Estimates for ideal, clean interfaces

At the ML-predicted r²SCAN+rVV10 level, TiRe(110)/Zr2Se(100) shows a work of separation (WoS) of 2.9 J m⁻². At the ML-predicted r²SCAN+rVV10 level, Nb2C(100)/SrCaGe(101) (remark: this method failed a lab check: work of separation) shows a work of separation (WoS) of 2.14 J m⁻².